Surrogate-model predictions

We ran ML-r2SCAN+rVV10 on the Im-3m Ta(110)/I222 Ag2BaSnSe4(010) interface (remark: this method failed a lab check: work of separation) and found that its work of separation (WoS) is 2.4 J/m².
When the R-3m Ti5Al2C3(0001)/Pna2_1 MgGeN2(010) interface is calculated with ML-r2SCAN+rVV10 (remark: this method failed a lab check: work of separation), the work of separation (WoS) is 3.12 J/m².
We ran ML-r2SCAN+rVV10 on the Pnnm PtGe2(110)/Pm-3m Ti3AlN(110) interface and found that its work of separation (WoS) is 4.42 J/m².
When I4/mmm Gd2BiO2(103) on P4/mmm MnPt(101) is calculated with ML-r2SCAN+rVV10, the work of separation (WoS) is 1.89 J/m².
We ran ML-r2SCAN+rVV10 on P63/mmc TiSe(10-10) on Pbca ZnAs(100) (remark: this method failed a lab check: work of separation) and found that its work of separation (WoS) is 0.81 J/m².
When the Fm-3m Fe3Al(110)/I4/mmm TiGa3(101) interface is calculated with ML-r2SCAN+rVV10, the work of separation (WoS) is 3.33 J/m².
When the R-3m CuRhO2(10-14)/F-43m SiC(110) interface is calculated with ML-r2SCAN+rVV10, the work of separation (WoS) is 4.08 J/m².
When the Pm-3m MgAu(100)/R-3c InF3(10-11) interface is calculated with ML-r2SCAN+rVV10 (remark: this method failed a lab check: work of separation), the work of separation (WoS) is 2.38 J/m².
We ran ML-r2SCAN+rVV10 on the Fm-3m Au(111)/Pm-3n Mo3Ge(100) interface and found that its work of separation (WoS) is 3.09 J/m².
We ran ML-r2SCAN+rVV10 on Fm-3m AcH2(110) on P-3m1 Mg3Nb6O11(0001) (remark: this method failed a lab check: work of separation) and found that its work of separation (WoS) is 1.76 J/m².
We ran ML-r2SCAN+rVV10 on Pd(001) on CoSi2(110) (fluorite structure) (remark: this method has passed no lab check, and failed one on pairs that react) and found that its interfacial cleavage energy is 4.22 J/m².
When the Fddd TiGe2(010)/F-43m NbRuSb(110) interface is calculated with ML-r2SCAN+rVV10 (remark: this method failed a lab check: work of separation), the work of separation (WoS) is 2.66 J/m².